strontium metaniobate (SrNb₂O₆) (Pbam), calculated at 300 K / ML-r2SCAN meta-GGA / lattice thermal conductivity κl in the absence of isotopic disorder: 4.3 W m⁻¹ K⁻¹
SrC₂O₅ (C2/c) / ML-HSE06 hybrid DFT (remark: without LO-TO splitting) / highest optical phonon frequency at Γ: 1724 cm-1
β-Al1.25Ga0.75O3/β-Ga2O3 on β-Al0.75In0.25GaO3(001) / an ML model of a dielectric-dependent hybrid with spin–orbit coupling (remark: this method failed a lab check) / valence band discontinuity ΔEv (positive if higher in the first layer): -0.18 eV
InHgO₂ (R3̄m) / ML-r2SCAN+U / Drude plasma frequency: 3.54 eV
full-Heusler AuBa₂Sb, temperature: 300 / ML-r2SCAN+rVV10 / r2SCAN-BTE orientationally averaged lattice thermal conductivity at 300 K in the isotopically pure limit: 0.88 W m⁻¹ K⁻¹
AlₓGa₁₋ₓN (x = 0.5625)/In₀.₁₂₅Al₀.₇₅Ga₀.₁₂₅N interface on Al₀.₈₇₅Ga₀.₁₂₅N(101̄0) / ML-HSE06 with spin–orbit coupling (remark: this method failed a lab check) / valence band discontinuity ΔEv (positive if higher in the first layer): -0.09 eV
PbHfO₃/La₀.₅Y₀.₅Ga₀.₂₅Sc₀.₇₅O₃ interface on SrTiO₃(001) / an ML model of a dielectric-dependent hybrid with spin–orbit coupling (remark: this method failed a lab check) / valence band discontinuity ΔEv (positive if higher in the first layer): 0.88 eV
FeMnSc₈P₁₀ (R3m) / ML-r2SCAN meta-GGA / predicted E_gap: 0.00 eV
non-crystalline Si₀.₄₁Sb₀.₃₃Te₀.₂₃Se₀.₀₃ / ML-r2SCAN+rVV10 (remark: a learned potential made the glass) / Young's modulus (Y): 38.2 GPa
InₓGa₁₋ₓAs (x = 0.5)/In₀.₁₂₅Ga₀.₈₇₅As₀.₈₁₂₅P₀.₁₈₇₅ interface on Ge(110) / ML-HSE06 with spin–orbit coupling (remark: this method failed a lab check) / conduction band discontinuity ΔEc (positive if higher in the second layer): 0.25 eV
cubic SnF₃(100)/monoclinic ScNbO₄(111̄) / ML-r2SCAN+rVV10 with HSE06 band edges / valence band discontinuity ΔEv (positive if higher in the film): 0.74 eV
cubic La₂O₃(110)/trigonal SiO₂(011̄1) / ML-r2SCAN+rVV10 with HSE06 band edges / valence band discontinuity ΔEv (positive if higher in the film): 2.24 eV
BeZn₄S₅ (I4̄m2), S-site Cl (Cl_S) / ML-r2SCAN with HSE06 band edges (remark: further charges may be stable) / ε(1+/0) − Ev: 3.47 eV
hexagonal Zr₅Ge₃(0001) grown on WZr₂(0001) (P6₃/mmc) / ML-r2SCAN+rVV10 (remark: this method failed a lab check) / separation work: 4.01 J m⁻²
MgGa2Te2 (I41/amd) / ML-r2SCAN+rVV10 / predicted E_gap: 0.04 eV
two-layer ZnPSe₃ / ML-r2SCAN+rVV10 (remark: this method failed a lab check) / interfacial work of separation: 0.260 J m⁻²